monoclinic Zn$_2$Se$_3$O$_8$ (space group C2/c), (111) face; ML-r2SCAN; IP: 6.77 eV
a-Ta$_{0.66}$Bi$_{0.34}$O$_{2.16}$; ML-r²SCAN+rVV10 (remark: a learned potential made the glass); E: 74 GPa
Cu2HgGeSeS3 (space group Cm), Sr on Hg's site; ML-r²SCAN with HSE06 band edges (remark: further charges may be stable); (0/+1) charge transition level above the VBM: 0.01 eV
Ni(001) in contact with MoC(10$\bar{1}$0); ML-r²SCAN+rVV10 (remark: this method failed a lab check); work of separation W$_{sep}$: 5.16 J/m^2
monoclinic Li$_4$SeO$_5$ (space group C2/m), oxygen-site fluorine; ML-HSE06 (remark: further charges may be stable); (0/+1) charge transition level above the VBM: 2.77 eV
rhombohedral NaBa$_3$VO$_6$ (sodium barium vanadium oxide) (space group R$\bar{3}$c); ML-r2SCAN; hole effective mass: 4.2 m₀
cubic TlAlO$_2$ (thallium aluminum oxide) (space group Fd$\bar{3}$m); ML-HSE06; estimated energy band gap: 3.43 eV
tetragonal Sn$_2$Ir$_5$InB$_2$ (tin iridium indium boride) (space group P4/mbm), (100) face; an ML model of the study of adsorption in HSE06 (starting from r²SCAN's structures); E$_{ads}$(S) from HSE06: -1.13 eV
Rb2PbSeS (space group P21/m), Pb vacancy, in the growth that favours it most; ML-r²SCAN with HSE06 band edges (remark: further charges may be stable); defect formation energy at mid-gap: 1.04 eV
monoclinic V-Cr-Fe-Rh compound V$_3$CrFe$_{12}$Rh$_2$ (space group Cm); ML-r2SCAN; E$_f$: -0.07 eV atom⁻¹
orthorhombic Ho$_2$LuAl$_3$O$_{12}$ (holmium lutetium aluminum oxide) (space group Ima2); ML-r2SCAN; static relative permittivity: 11.5
interface between Tl$_3$Y and Al$_2$O$_3$; ML-r2SCAN (remark: a learned potential made the glass; this method failed a lab check); WF_eff: 3.60 eV
SrPuMnAg2Cl10 (space group P-1); ML-HSE06; estimated energy band gap: 1.36 eV
a-Se$_{0.73}$Si$_{0.15}$Sn$_{0.12}$; an ML model of a learned potential; specific mass: 3.84 g/cc
Ga5O7Br (space group Ibca); ML-r²SCAN+rVV10; compression modulus: 158 GPa
cubic NiInSi$_2$ (nickel indium silicide) (space group Ia$\bar{3}$); ML-r2SCAN; estimated energy band gap: 0.00 eV
rhombohedral LaAlO$_3$(10$\bar{1}$4)/BiN(0001) (P6$_3$/mmc) interface; ML-r²SCAN+rVV10 (remark: this method failed a lab check); work of separation W$_{sep}$: 0.48 J/m^2
rhombohedral CuTiO$_3$ (copper(II) titanate) (space group R3c), titanium-site antimony; an ML model of the study of a defect (r²SCAN, against HSE06's band edges) (remark: further charges may be stable); energy of formation of the defect with the Fermi energy at the gap centre, in the growth limit that favours it: -0.21 eV
trigonal LiBaBF$_6$ (space group P312); ML-r²SCAN+U; hole effective mass: 13.8 m₀
CdCuLiSiS4 (103) surface (space group I-4, no. 82); ML-r2SCAN; surface formation energy: 0.59 J/m^2
tetragonal Ga$_2$GeTe (space group I$\bar{4}$2d), germanium-site antimony, in the growth environment that most promotes this defect; ML-r²SCAN+rVV10 with HSE06 band edges (remark: further charges may be stable); defect formation energy at mid-gap: 0.65 eV
rhombohedral ZnGa$_4$Cu$_3$F$_{24}$ (zinc gallium copper fluoride) (space group R$\bar{3}$), T/K = 300; ML-r²SCAN+U; k$_L$ (no isotope scattering): 4.8 W m-1 K-1
monoclinic Ta$_3$AlIrPtO$_{12}$ (space group C2/m); ML-HSE06 + spin-orbit coupling; electron band mass: 1.73 m₀
tetragonal Li$_2$SrSiSe$_4$ (space group I$\bar{4}$2m); ML-r2SCAN; r2SCAN-calculated ε$_{inf}$: 5.06
VGe$_2$ deposited on Si(001); ML-r2SCAN; interfacial energy σ: 1.10 J/m^2
a-Ta$_{0.55}$Si$_{0.38}$La$_{0.07}$O$_{2.24}$; ML-HSE06 (remark: a learned potential made the glass); estimated E$_g$ (with band tails): 4.97 eV
monoclinic Ti-Ir-In compound Ti$_6$Ir$_2$In (space group C2/m), (001) face; ML-r2SCAN; surface formation energy: 1.77 J/m^2
rhombohedral SrSb$_2$O$_4$ (space group R$\bar{3}$m); ML-r²SCAN+rVV10 (remark: without LO-TO splitting); highest phonon wavenumber at q = 0 (without LO–TO splitting): 774 1/cm
orthorhombic CaGeN$_2$ (space group P2$_1$2$_1$2$_1$); ML-r²SCAN, quasi-harmonic to first order; r²SCAN orientation-averaged coefficient of linear thermal expansion at 300 K: 7.4 ppm/°C
Sc16CrGe15O56 (space group R-3m); ML-r2SCAN; hole effective mass: 9.9 m₀
orthorhombic Ba$_3$La$_6$Ge$_9$Pt$_4$ (space group Cmc2$_1$); ML-r2SCAN; shear modulus: 30.7 GPa
hexagonal Mo$_3$B$_2$S$_9$ (space group P$\bar{6}$2m); ML-r²SCAN+rVV10; hole effective mass: 1.27 m₀